{"formula": "amorphous Si64Ni20Zr16 oxynitride with 44% N", "xc": "ML-r2SCAN+rVV10", "remark": "a learned potential made the glass", "formation energy [eV/atom]": -2.02}
{"formula": "amorphous In₂O₃–SnO₂–WO₃ (29.9 mol% In₂O₃, 55.8 mol% SnO₂, 14.3 mol% WO₃)", "xc": "ML-r2SCAN+rVV10", "remark": "a learned potential made the glass", "formation energy [eV/atom]": -1.83}